Surrogate-model predictions

diamond cubic silicon, defect pair of substitutional Ag and the vanadium interstitial
functional: ML-estimated HSE
remark: shallow levels aren't counted
transition level above valence band (0/-1): 0.92 eV

monoclinic hafnia, defect pair of Hf-site Cu and Hf-site Si (Cu_Hf–Si_Hf)
functional: ML-estimated HSE
remark: shallow levels aren't counted
transition level above valence band (+1/0): 0.61 eV

4H-SiC (P63mc), Hf on C's site next to interstitial C
functional: surrogate HSE
remark: shallow levels aren't counted
transition level above valence band (-1/-2): 2.95 eV

ordered Hf0.5Zr0.5O2 (Pc), defect pair of Hf-site Be and Hf-site Ga (Be_Hf–Ga_Hf), an ordered alloy
functional: surrogate HSE
remark: shallow levels aren't counted
transition level above valence band (-1/-3): 1.74 eV

alpha-quartz SiO2 (P3221), Ag on Si's site next to Hf on Si's site
functional: surrogate HSE
remark: shallow levels aren't counted
transition level above valence band (-1/-2): 3.66 eV

monoclinic zirconium dioxide (P21/c), defect pair of Zr-site Cd and the F interstitial (Cd_Zr–F_i)
functional: ML-HSE
remark: shallow levels aren't counted
transition level above valence band (0/-1): 0.96 eV

theta-aluminum oxide (C2/m), defect pair of Al-site Mo and Al-site Y (Mo_Al–Y_Al)
functional: surrogate HSE
remark: shallow levels aren't counted
transition level above valence band (0/-1): 5.61 eV

β-silicon nitride, defect pair of Si-site Ba and Si-site Mg (Ba_Si–Mg_Si)
functional: ML-predicted HSE
remark: shallow levels aren't counted
transition level above valence band (-3/-4): 3.7 eV

wurtzite zinc(II) oxide (P63mc), defect pair of Zn-site Ca and Zn-site Ni (Ca_Zn–Ni_Zn)
functional: ML-predicted HSE
remark: shallow levels aren't counted
transition level above valence band (+1/0): 0.35 eV

hafnon (hafnium orthosilicate), defect pair of Si-site Ge and O-site N (Ge_Si–N_O)
functional: ML-HSE
remark: shallow levels aren't counted
transition level above valence band (+5/+4): 0.92 eV

β-Ga2O3 (C2/m), interstitial Ga next to interstitial O
functional: surrogate HSE
remark: shallow levels aren't counted
transition level above valence band (+3/+1): 1.72 eV

diamond (carbon), defect pair of substitutional F and substitutional Sn (F_C–Sn_C)
functional: ML-estimated HSE
remark: shallow levels aren't counted
transition level above valence band (+1/0): 2.02 eV

tetragonal STO (I4/mcm), defect pair of Ti-site Be and Sr-site Ga (Be_Ti–Ga_Sr)
functional: estimated HSE
remark: shallow levels aren't counted
transition level above valence band (-1/-3): 3.26 eV

cubic yttria (Ia-3), defect pair of Y-site Al and Y-site Na (Al_Y–Na_Y)
functional: ML-estimated HSE
remark: shallow levels aren't counted
transition level above valence band (+1/0): 0.81 eV

anatase (titania), defect pair of Ti-site Ta and Ti-site Y (Ta_Ti–Y_Ti)
functional: ML-estimated HSE
remark: shallow levels aren't counted
transition level above valence band (+2/+1): 0.81 eV

IGZO (P2/m), defect pair of a Ga-on-O antisite and Ga-site Sc (Ga_O–Sc_Ga), an ordered alloy
functional: surrogate HSE
remark: shallow levels aren't counted
transition level above valence band (+5/+3): 1.03 eV